{"compound": "BaSrSi4O4N4", "space_group": "P21/m", "method": "ML-r²SCAN", "formation energy [eV per atom]": -2.31}